- ilmenite-structured MgTiO3(10−14) covered by Ir(001): ML-r2SCAN+rVV10 with HSE06 band edges ΦBn 1.66 eV
- trigonal BaGaIrO6 (barium gallium iridium oxide) (P312): ML-r2SCAN meta-GGA electron band mass 5.9 m0
- orthorhombic HfPtSi (hafnium platinum silicide) (Pnma), (0 1 1) facet: ML-r2SCAN meta-GGA workfunction 3.93 eV
- triclinic Sc8TiV3N3 (scandium titanium vanadium nitride) (P1): ML-GGA-PBEsol bulk modulus 102 GPa
- orthorhombic Gd3NbO7(100) on tetragonal CuAlS2(110), fit 2: ML-r2SCAN+rVV10 with HSE06 band edges (remark: 4f levels left out) valence band discontinuity ΔEv (positive if higher in Gd3NbO7) -2.35 eV
- TiNi4PdS8 (P-31m): ML-r2SCAN meta-GGA predicted VBM–CBM gap 0.00 eV
- tetragonal MgCdSe2 (magnesium cadmium selenide) (P-4m2), Ni substitutional on Mg: ML-HSE06 hybrid DFT (remark: further charges may be stable) (+/0) thermodynamic transition level above the valence band edge 0.19 eV
- amorphous 69.3SiO2-22.2Na2O-8.5La2O3 (mol%): ML-r2SCAN meta-GGA (remark: a learned potential made the glass) zero-frequency dielectric constant 7.8